Formula, Space group, System, Method, Remark, Result
monoclinic Sr3Ca3TeO9, P2/m, T = 300 K, ML-DFT-r2SCAN, -, monoisotopic lattice thermal conductivity 2.4 W/m·K
glassy Fe58Y14Co13Ga15, -, -, ML-DFT-r2SCAN, a learned potential made the glass; the modulus is about 15% above a fully relaxed glass's, E 99 GPa
Ga4Ni6H9Cl3O15, C2/m, -, ML-DFT-HSE06, -, ε_inf 3.2
TaS2/monolayer PdSe2 junction, -, -, ML-r²SCAN+rVV10 with HSE06 band edges, this method failed a lab check, Schottky barrier height for electrons 1.8 eV
Ir2P(100) [Fm-3m] contact on BeSiN2(010) [Pna21], -, -, ML-r²SCAN+rVV10 with HSE06 band edges, this method failed a lab check, Schottky barrier height for electrons 3.8 eV
cubic magnesium hexafluorostannate, Fm-3m, -, ML-DFT-HSE06, -, ε_inf 1.9
β-Al0.25Ga1.75O3/β-Al0.75In0.5Ga0.75O3 on β-Al0.25In0.25Ga1.5O3(010), -, -, an ML model of a dielectric-dependent hybrid + SOC, this method failed a lab check, valence band discontinuity ΔEv (positive if higher in β-Al0.25Ga1.75O3) 0.0 eV
orthorhombic caesium oxalate, Pbam, "(111) facet, from the bulk band edges", ML-DFT-r2SCAN, -, ionization potential (IP) 5.1 eV
CaMg2Sb2(0001) [P-3m1]/MgTiO3(01-12) [R-3] interface, -, -, ML-r²SCAN+rVV10 with HSE06 band edges, -, valence band discontinuity ΔEv (positive if higher in CaMg2Sb2) 4.3 eV
orthorhombic VAsTe, Pnma, (011) facet, ML-DFT-r2SCAN, -, E_surf 0.4 J/m²
CrCoAl12, Amm2, -, ML-DFT-r2SCAN, -, bulk modulus 108 GPa
Im-3 IrP3(110) on Fm-3m PbTe(100), -, -, ML-r²SCAN+rVV10 with HSE06 band edges, -, valence band discontinuity ΔEv (positive if higher in IrP3) 1.0 eV
BaMgZnAu, P-3m1, -, ML-DFT-r2SCAN, -, bulk modulus 38 GPa
orthorhombic rubidium orthovanadate, Imm2, -, ML-DFT-r2SCAN, -, ε_inf 2.6
orthorhombic CoTa8Se8, Pnma, "vacancy-mediated Se self-diffusion, path: the easiest", ML-r²SCAN on a learned potential's paths, -, diffusion energy barrier 2.1 eV
Na25S28Se47 glass, -, -, ML-DFT-r2SCAN, a learned potential made the glass, εs 9